Neural-network predictions for possibly hypothetical materials

When Cd and Tl on each other's sites in TlCdBrClF (space group P21/m) (charge: 0) is calculated with ML-r²SCAN, the energy to exchange two nearby atoms is 1.42 eV.

When the Ag₂ZnSiSe₂S₂ (012) surface (space group P-1, triclinic) is calculated with ML-r²SCAN, the ionization energy is 5.80 eV.

When PbHf0.25Ti0.75O3/LaAl0.25Sc0.75O3 on SrSn0.5Ti0.5O3(001) is calculated with an ML model of a dielectric-dependent hybrid + spin-orbit coupling (remark: this method failed a lab check), the hole barrier from the first layer into the second is 0.97 eV.

When the (100) surface of LiH2As3O9 (space group P21/c) is calculated with ML-r²SCAN, the surface energy is 0.25 J/m².

We ran ML-r²SCAN on the Mg-W-Ag compound MgWAg₂ (space group P4/nmm, tetragonal) and found that its plasma frequency is 5.41 eV.

We ran ML-r²SCAN on amorphous 76.9SiO₂-18.3La₂O₃-4.7TiO₂ (mol%) (remark: a learned potential made the glass) and found that its predicted gap with tail states is 3.97 eV.

When Ca₃Si₂C₃ (space group Cmcm, orthorhombic) is calculated with ML-r²SCAN, the formation energy is -0.26 eV per atom.

We ran ML-r²SCAN+rVV10 on amorphous 63.9SnO₂-18.3In₂O₃-17.8HfO₂ (mol%) (remark: a learned potential made the glass) and found that its density is 7.12 g/cm³.

We ran ML-r²SCAN+rVV10 with HSE06 band edges on c-BN(100) covered by Bi₂In₄S₉(001), lattice match 2 and found that its valence offset (film less substrate) is -0.08 eV.

We ran ML-r²SCAN on the (10-10) surface of CaHgC₄ (calcium mercury carbide) (space group P6/mmm, hexagonal) and found that its work function is 3.36 eV.

We ran ML-r²SCAN on DyCoSi (dysprosium cobalt silicide) (space group Pnma, orthorhombic) and found that its plasma frequency is 2.06 eV.

We ran ML-r²SCAN+rVV10 on amorphous Al60Si23N17 oxide (remark: a learned potential made the glass) and found that its formation energy is -2.90 eV/atom.